- Rb₂ZnSe₂(010) slab (Ibam): ML-r²SCAN+rVV10 surface energy 0.3 J/m2
- PtCoNi(211) slab (Imma): ML-r2SCAN meta-GGA surface energy 2.1 J/m2
- V₃OF₁₁(100) slab (P2₁): ML-r²SCAN+U+rVV10 surface energy 0.2 J/m2
- LiSiSb (P63mc), (10-10) surface: ML-r²SCAN+rVV10 surface energy 0.7 J/m2